Learned estimates of DFT results

With ML-r2SCAN+rVV10, we obtain for amorphous Al51Co49 oxynitride with 55% N (remark: a learned potential made the glass) a formation energy relative to the pure elements of -1.50 eV atom⁻¹. Calculations on amorphous Si85La15 oxide with ML-r2SCAN+rVV10 (remark: a learned potential made the glass) yield a formation energy relative to the pure elements of -3.09 eV atom⁻¹. Calculations on amorphous Sb-Ge-Te-S (21 at.% Ge, 13 at.% Te and 12 at.% S, balance Sb) with ML-r2SCAN+rVV10 (remark: a learned potential made the glass) yield a formation energy relative to the pure elements of 0.06 eV atom⁻¹. With ML-r2SCAN+rVV10, we obtain for Zr-Ti glass (6 at.% Ti, balance Zr, mass density 2.257 g cm⁻³) (remark: a learned potential made the glass) a formation energy relative to the pure elements of 0.21 eV atom⁻¹. With ML-r2SCAN meta-GGA, we obtain for Ir-W-Ta glass (35 at.% W and 9 at.% Ta, balance Ir) (remark: a learned potential made the glass) a formation energy relative to the pure elements of -0.08 eV atom⁻¹. With ML-r2SCAN+rVV10, we obtain for amorphous niobium hafnium aluminum indium oxide (Nb0.48Hf0.21Al0.19In0.12O2.085) (remark: a learned potential made the glass) a formation energy relative to the pure elements of -3.00 eV atom⁻¹. With ML-r2SCAN+rVV10, we obtain for (SrO)$_{0.477}$(ZrO$_{2}$)$_{0.342}$(SiO$_{2}$)$_{0.145}$(Al$_{2}$O$_{3}$)$_{0.036}$ glass (remark: a learned potential made the glass) a formation energy relative to the pure elements of -3.40 eV atom⁻¹. With ML-r2SCAN+rVV10, we obtain for amorphous Al56Si25Hf19 oxide (remark: a learned potential made the glass) a formation energy relative to the pure elements of -3.24 eV atom⁻¹.